Output of a DFT surrogate for known or invented materials:

| compound | space group | case | functional | γ_surf [J m⁻²] |
|---|---|---|---|---|
| Mg3PdV3 | C2/m, monoclinic | (113) slab | ML-DFT (r2SCAN) | 1.2 |